Machine-learning estimates

ScWB₄ [Pbam], Co substitutional on W, in the growth that favours it most; ML-r2SCAN+rVV10 with HSE06 band edges (remark: further charges may be stable); ΔHf (EF = E_VBM + Eg/2) 2.3 eV
Al₂SiO₅ [Pnnm], H interstitial; an ML model of the study of a defect (r2SCAN, against HSE06's band edges) (remark: further charges may be stable); ΔEf of the defect at midgap under optimal growth conditions for its formation 1.3 eV
Ba₄W [R3̄m]; ML-optB86b-vdW; E_form 0.2 eV per atom
Ac2O2(O2) [C2/m], O migration by the interstitial mechanism, path: the easiest; ML-r2SCAN on a learned potential's paths; migration energy ΔEm 1.1 eV
Ag₃VSe₂S₂ [Cmm2]; ML-DFT-HSE06; electronic part of the relative permittivity (εel) 5.2
Mn₄SiO₄(PuO₃)Cl₂ [P2₁/m]; ML-r2SCAN+U+rVV10 (remark: without LO-TO splitting); top zone-centre optical mode 950 cm^-1
SnW₂O₈ [P2/c], at 300 K; ML-DFT-r2SCAN; lattice thermal conductivity κ_pure of isotopically pure material 10 W m-1 K-1
Cu₂HfTe₃ [C2/m], Si substitutional on Te, in the growth that favours it most; ML-r2SCAN with HSE06 band edges (remark: further charges may be stable); ΔHf (EF = E_VBM + Eg/2) 1.9 eV
Ca₂HPO₂ [Cmcm]; ML-r2SCAN+D4; modulus of rigidity 40 GPa
MgAlON [R3m], (112̄0) surface plane; ML-r2SCAN+rVV10; E_vac − E_VBM 4.9 eV
YAl₂Ga₃N₆ [Pmc2₁], interstitial Y, in the growth that favours it most; ML-r2SCAN with HSE06 band edges (remark: further charges may be stable); ΔHf (EF = E_VBM + Eg/2) 4.8 eV
Cd₀.₉₃₇₅Mg₀.₀₆₂₅S/In₀.₉₃₇₅Ga₀.₀₆₂₅P heterostructure on InP(001); ML-HSE06+SOC (remark: this method failed a lab check); conduction-band edge of the second layer above that of the first layer 0.1 eV
LuPS₄ homobilayer; ML-r2SCAN+rVV10 (remark: this method failed a lab check); energy per unit area required to separate the layers 0.23 J m⁻²
La5Sb3As2 [P4/m]; ML-DFT-r2SCAN; predicted bandgap 0.0 eV
ordered In₀.₅Ga₀.₅F₃ [R3̄]; ML-r2SCAN+U and HSE06; low-frequency dielectric constant 5.9
a-Si₀.₁As₀.₁₂Te₀.₄₄S₀.₃₄; ML-r2SCAN+D3 (remark: a learned potential made the glass); E_form -0.1 eV per atom
Ba₂InSe₄ [P1̄]; ML-HSEsol; low-frequency dielectric constant 12
Ho₂Zn₂S₅ [P2₁/c]; ML-DFT-r2SCAN (remark: 4f levels left out); predicted bandgap 2.4 eV
Sr₄NpRh₂O₉ [P321]; ML-r2SCAN+U; effective mass of electrons 19 m_0
amorphous As36Te52Se12; ML-r2SCAN+rVV10 (remark: a learned potential made the glass); E_form 0.1 eV per atom
CrThSe₃ [Pnma]; ML-r2SCAN+rVV10; effective mass of electrons 1.6 m_0
Sr₂CaLaTe₄ [P2/m], (101̄) surface plane; ML-r2SCAN+rVV10; work function 2.5 eV
TmNiAgAs₂ [P3m1]; ML-DFT-HSE06 (remark: 4f levels left out); predicted bandgap 0.0 eV
Ca₂TaTi₈Cr₆ [Im3̄m]; ML-DFT-r2SCAN; predicted bandgap 0.0 eV
TiAl₃(101)/ZrS₂(0001); ML-r2SCAN+rVV10 (remark: this method failed a lab check); work per unit area to separate the interface into two free surfaces 1.4 J m⁻²
YCu₅(101̄0)/Ag₂SO₄(011); ML-r2SCAN+rVV10 (remark: this method failed a lab check); work per unit area to separate the interface into two free surfaces 2.4 J m⁻²
1L ZrS₃/Pb(100); ML-r2SCAN+rVV10; unrelaxed separation energy per unit area 0.4 J m⁻²
Ru₂B [Pnma], (013) surface plane; ML-DFT-r2SCAN; work function 5.0 eV
a-Ge₀.₃₇As₀.₀₅Te₀.₅₈; ML-r2SCAN+rVV10 (remark: a learned potential made the glass); ρ 5.4 g/cm^3
ErAuO₂ [P6₃/mmc]; ML-DFT-r2SCAN; E_form -2.5 eV per atom
AgMg(110) deposited on MnP-type PtSi(111); ML-r2SCAN+rVV10 (remark: this method failed a lab check); reversible work per unit area to separate the interface into two free surfaces 2.2 J m⁻²
neodymium magnesium titanate [P2₁/c], (010) surface plane, from the bulk band edges; ML-DFT-HSE06 (remark: 4f levels left out); E_vac − E_VBM 7.5 eV